Approximate values: calculated results with some random noise added.

If you need the acceptor ionization energy (0/-) for a vacancy on the O sublattice neighboring substitutional Sc on the Hf site (VO–ScHf) in hafnium zirconate (HfZrO₄) (Pc, an ordered alloy), approximate DFT-r2SCAN gives 3.75 eV.
Approximate DFT-r2SCAN predicts the dopant segregation energy (interface minus Ge bulk) for S substituting for Ge or Si at the Ge/Si(001) heterointerface (1.69×10¹⁴ per cm²) to be about 0.0 eV.
[approximate DFT-HSE06] The pairing energy for neutral pair from neutral constituents (positive means attraction) for substitutional O on the As site neighboring substitutional Be on the Al site (OAs–BeAl) in aluminium arsenide (AlAs) is 2.76 eV.
For zircon GdVO₄(110) covered by SiC(111)B [F-43m] (remark: 4f levels left out), the approximate r2SCAN+rVV10 with HSE06 band edges CBM of SiC relative to GdVO₄ is about 0.11 eV.
Going by approximate DFT-r2SCAN, the barrier to migration along the (0 0 1) plane for interstitial Na (Naᵢ) diffusion in aluminium nitride (AlN) (q=+1) (remark: r2SCAN's barrier changed by +0.40 eV from the smaller supercell to the larger, so it may not be converged in the cell's size) should be 1.58 eV.
Estimated pairing energy for (Al_Ga-Zn_Ga)[+] from Al_Ga[0] + Zn_Ga[+] (positive means attraction) for Al on Ga's site next to Zn on Ga's site in beta-Ga2O3 (C2/m) (approximate PBE0): about 0.26 eV.
Based on approximate DFT-r2SCAN, the migration energy along [0 0 1] for interstitial Na (Naᵢ) diffusion in α-quartz germanium oxide (q=+1) (remark: 1 of the search's elastic bands or relaxations gave no result, which could hide a lower path) is estimated at 0.48 eV.
The approximate DFT-r2SCAN data give the impurity segregation energy (interface minus bulk In₀.₅Ga₀.₅P) for Si substituting for Al, Ga or In at the In₀.₅Al₀.₅P/In₀.₅Ga₀.₅P(001) interface (1.55×10¹⁴ per cm²) as about 0.0 eV.
